## Fr2MoCl6 in Fm-3m
ML-r²SCAN+U+rVV10 results
remark: without LO-TO splitting
top optical phonon: 317 cm-1

## amorphous Co79Fe9Zr12
ML-DFT-r2SCAN results
remark: a learned potential made the glass; the modulus is about 15% above a fully relaxed glass's
Young's modulus: 145 GPa

## CuZn3InS5 in Cm, (20-1) surface
ML-r²SCAN+D4 results
ionization energy: 5.3 eV

## La2NiZrO6 in P2_1/c, 300 K
ML-r²SCAN+U results
isotopically pure lattice thermal conductivity: 4 W/(m K)

## ScZrRu6 in P6_3/mmc
ML-DFT-r2SCAN results
plasma energy in r2SCAN: 4.0 eV

## BeO(11-20) covered by TaB2(10-12)
ML-r²SCAN+rVV10 results
remark: this method failed a lab check
work of separation: 1.2 J/m²

## HgV2O2F8 in P-1
ML-r²SCAN+rVV10 results
hole mass: 6 m_e

## amorphous Y–Si–Al–O (13.8 at.% Y, 13.1 at.% Si, 10.5 at.% Al and 62.6 at.% O)
ML-DFT-r2SCAN results
remark: a learned potential made the glass
formation energy: -3.3 eV/atom

## Mg7Sn2Sb2 in Pbcm
ML-r²SCAN+rVV10 results
energy of formation: -0.3 eV/atom

## Hg0.3125Mg0.6875Se/Al0.125Ga0.875As0.3125Sb0.6875 on GaAs(001)
ML-HSE06 + spin-orbit coupling results
remark: this method failed a lab check
hole barrier from the first layer into the second: -1.7 eV

## MnCo2Ni5 in Fmm2, (100) surface
ML-DFT-r2SCAN results
work function: 4.8 eV

## AlAs0.8125P0.1875/In0.4375Al0.5625As0.25P0.75 on GaP(110)
ML-HSE06 + spin-orbit coupling results
remark: this method failed a lab check
hole barrier from the first layer into the second: -0.1 eV

## CaCo4P3 in R-3m
ML-DFT-r2SCAN results
energy of formation: -0.7 eV/atom

## Bi12TiO20(301) surface in I23
ML-DFT-r2SCAN results
surface energy: 0.6 J/m2

## amorphous Hf–Ti–Ge–O (16.7 at.% Hf, 14.3 at.% Ti, 2.3 at.% Ge and 66.7 at.% O)
ML-r²SCAN+rVV10 results
remark: a learned potential made the glass
density: 6.8 g/cm³

## Zn2GaMoO5 in P6_3/mmc
ML-r²SCAN+U results
shear modulus: 56 GPa